Machine-learned estimates follow: all values approximate what the named method would give, and none is a calculation or measurement. Some random noise has been added.

Property: pairwise binding energy; system: a pair of adjacent defects in ZnSe comprising the Y-on-Zn substitution and one O atom in place of a host Se atom (remark: all defects neutral); surrogate HSE06 value: 1.5 eV.
In this work, the best-site segregation energy (interface minus semiconductor interior) for substitutional Se at the Yb3Si5 (AlB2 type with ordered vacancies)/Ge(001) interface (remark: an idealized interface) at the surrogate r2SCAN level is about -2.85 eV.
Surrogate r2SCAN predicts the dopant segregation energy (positive if the dopant prefers the semiconductor interior to every interface site) for the Be5Au/Si(110) heterointerface hosting B at a site normally held by Si (remark: an idealized interface) to be -0.6 eV.
For a film of Ta(110) on Ti5Si3(10-10) (Mn5Si3 structure) with 5.3 Cl atoms per square nanometre at the interface (remark: this method has passed no lab check, and failed one on pairs that react), surrogate r2SCAN+rVV10 gives the relaxed separation work as 0.8 J/m².
The entry for the Mo3Ga/Si(001) interface with the Ti interstitial (remark: an idealized interface) records the surrogate r2SCAN dopant segregation energy (positive if the dopant prefers the semiconductor interior to every interface site) as about -3.1 eV.
The predicted total association energy (energy released when the vacancy and all dopants come together, all species neutral) for a cluster of one Al and three Sb substituted next to a vacancy in silicon, using surrogate HSE06, is 6.06 eV.
The table lists the surrogate r2SCAN segregation energy (best interface site versus semiconductor bulk, negative values favour pile-up) for the amorphous Al0.5Ca0.5O0.91N0.23/Si3Ge(001) heterointerface hosting Ga on the Si sublattice (remark: an idealized interface; a learned potential made the glass) as -0.17 eV.
Evaluating the relaxed adhesion energy (work per area to split the interface, minimized over which surface keeps the impurity) for an interface holding 2.0 H atoms per square nanometre between Cu(001) and molybdenum disilicide-type MoSi2(001) (remark: this method has passed no lab check, and failed one on pairs that react) with surrogate r2SCAN+rVV10 gives about 3.17 J/m2.
For a complex of one Ag atom in place of a host Si atom and Cl on the O sublattice at nearest-neighbour separation in hafnon, HfSiO4, the surrogate HSE06 association energy (energy released on pairing, with all species neutral) is 6.8 eV.
The surrogate r2SCAN result for the relaxed work of separation (impurity left on the energetically preferred surface) of the NiAl(110)/YB2(10-11) (aluminium diboride structure) interface with 6.3e14 Cl atoms per square centimetre (remark: not checked against measurements) is about 0.0 J/m2.
The predicted work of separation after relaxation for the Pb(111)/rhombohedral trifluoride-type AlF3(01-12) interface after the addition of 8.3e14 C atoms per square centimetre (remark: not checked against measurements), using surrogate r2SCAN, is 0.48 J/m².
We report the surrogate r2SCAN segregation energy per dopant atom for Si at a site normally held by Ge at an interface site in the IrGe/Ge(110) stack (remark: an idealized interface) as about -0.8 eV.
Here the segregation energy (dopant energy at the best interface site minus that inside the semiconductor) for the Pd2Ga (relaxed from COD 8102983)/Si(110) interface with substitutional C on the Si site (remark: an idealized interface) is given by surrogate r2SCAN as -0.45 eV.
Going by surrogate HSE06, the total vacancy-dopant binding energy for the vacancy-dopant cluster InBi3V in germanium (remark: all defects neutral) should be 5.50 eV.
